Estimated by a model fitted to DFT

{"compound": "rutile SnO2", "system": "V_O–Cr_i center", "method": "ML-HSE06", "remark": "shallow levels aren't counted", "(+1/+2) CTL below the CBM [eV]": 0.48}
{"compound": "molybdenite (MoS2)", "space_group": "P6_3/mmc", "system": "O_S–Si_Mo center", "method": "ML-estimated HSE06", "remark": "shallow levels aren't counted", "(-2/-1) CTL below the CBM [eV]": 0.63}
{"compound": "4H-SiC", "space_group": "P6_3mc", "system": "Cl_Si–Cl_i center", "method": "estimated HSE06", "remark": "shallow levels aren't counted", "(0/+1) CTL below the CBM [eV]": 1.23}
{"compound": "wurtzite GaN", "system": "Cl_N–Ti_Ga center", "method": "ML-predicted HSE06", "remark": "shallow levels aren't counted", "(+2/+3) CTL below the CBM [eV]": 1.72}
{"compound": "wurtzite AlN", "system": "Si_Al–Co_i center", "method": "surrogate HSE06", "remark": "shallow levels aren't counted", "(+2/+3) CTL below the CBM [eV]": 4.6}
{"compound": "α-quartz GeO2", "space_group": "P3_121", "system": "Mg_Ge–Si_Ge center", "method": "ML-predicted HSE06", "remark": "shallow levels aren't counted", "(-1/0) CTL below the CBM [eV]": 2.9}